# Predictions of a model fitted to DFT for known or invented materials (not first-principles results)

ML-r2SCAN run on Ti11Ga3Mo [P1] finished: saturation magnetisation μ_0M_s = 0.020 T
ML-r2SCAN run on Al16Ni7Pt6 [Fm-3m, #225] finished: phonon contribution to the Helmholtz free energy (T = 298 K) = 1 meV atom⁻¹
ML-HSE06 run on Zn2W3O8 [P63mc] finished: net magnetization = 0.000 μB per atom
ML-r2SCAN run on Ge2MnS3Se [P1, #1] finished: phonon contribution to the Helmholtz free energy (T = 298 K) = -20 meV atom⁻¹
ML-HSE06 run on Ba2F10Mg3 [C2/m, #12], F_i (remark: further charges may be stable) finished: Ec − ε(1+/0) = 8.43 eV
ML-r2SCAN run on Ca2AgGa6Zn [P-4m2] finished: maximum plasma energy ħω_p = 5.72 eV
ML-r2SCAN+U run on Ca2NiWO6 [P21/c] finished: phonon contribution to the Helmholtz free energy (T = 600 K) = -48 meV atom⁻¹
ML-r2SCAN+rVV10 run on Nb4S5Se5 [P2_1/m, #11] finished: net magnetization = 0.000 μB per atom
ML-r2SCAN run on HgMg2Te4Zn [I-4, #82] finished: maximum k_t² = 0.19 %
ML-r2SCAN+U+rVV10 run on Ag2I4Mn [P3, #143] finished: valence-band hole effective mass within the ab plane = 1.68 m₀
ML-r2SCAN+rVV10 run on SrCa2Te2 [P1] finished: net magnetization = 0.001 μB per atom
ML-r2SCAN+rVV10 run on Br6GeRbSb [P-6, #174], evaluated at temperature T = 300 K finished: phonon thermal diffusivity Dph = 0.300 mm²/s
ML-r2SCAN run on Co13IrPd5Pt [P-42m, #111] finished: mean sound velocity vm = 2.95 km/s
ML-r2SCAN run on AuLa2Rh3 [R-3m, #166] finished: crystal density = 11.1 g/cm^3
ML-r2SCAN run on CuPdZn3 [Pm-3m, #221] finished: mean sound velocity vm = 2.30 km/s
ML-r2SCAN+rVV10 with HSE06 band edges run on film of NdAlO3(01-12) (R-3c) on Sb2Te3(0001) (R-3m) (remark: 4f levels left out) finished: conduction band offset Ec(NdAlO3) − Ec(Sb2Te3) = 3.64 eV
ML-r2SCAN run on Ag3O3P [C2/m, #12] finished: predicted logarithmic volume derivative of the minimum direct bandgap = -0.65 eV
ML-r2SCAN run on CaCu3Mg3 [P6_3/m, #176] finished: density of states at the Fermi energy = 0.402 per eV per atom
ML-r2SCAN run on Zn6Ga12Al [R-3] finished: optical dielectric constant (imaginary part, 633 nm) = 29.9
ML-r2SCAN run on CFKMgO3 [P-62m, #189] finished: effective mass of the electron polaron = 1.44 m₀
ML-r2SCAN+rVV10 run on CuPd(110) coating on tugarinovite-structured WO2(111) (remark: this method failed a lab check) finished: min(W_sep, 2γ_metal) = 1.93 J/m²
ML-r2SCAN run on AsCaNi3 [Imma, #74] finished: optical reflectivity R at 450 nm = 48.9 %
ML-r2SCAN run on Co3RhScSi2Ta [P6_3/mmc, #194] finished: DOS at the Fermi level = 0.480 per eV per atom
ML-r2SCAN run on RhU4W3 [Pmmm, #47] finished: formation enthalpy with spin-orbit coupling = -0.01 eV per atom
ML-r2SCAN+rVV10 with HSE06 band edges run on film of GaSb(110) (F-43m) on ZrSe2(0001) (P-3m1) finished: conduction band offset Ec(GaSb) − Ec(ZrSe2) = 0.63 eV
ML-r2SCAN run on Ba3InRh [Pm, #6] finished: ε2^inter(0.75 eV) = 27.8
ML-r2SCAN+rVV10 shifted to the HSE06 gap run on AuF7Rb2 [I4/mmm, #139] finished: index of refraction n for 589 nm light = 1.63
ML-r2SCAN run on YGaMn [I41md] finished: ε2^inter(5 eV) = 8.09
ML-r2SCAN with spin–orbit coupling run on ClFRh2Se2 [Pnnm, #58] finished: valence-band spin splitting = 0.00 meV
ML-r2SCAN+U run on Dy3Mn2O12V2Y3 [I4/mmm, #139] finished: phonon contribution to the Helmholtz free energy (T = 100 K) = 54.3 meV atom⁻¹
ML-r2SCAN run on Nb2SZr6 [Amm2, #38] finished: elastic stiffness C12 = 94 GPa
ML-r2SCAN+rVV10 run on GaSb2Sc4Te [P2/m, #10] finished: ε2^inter(3 eV) = 11.3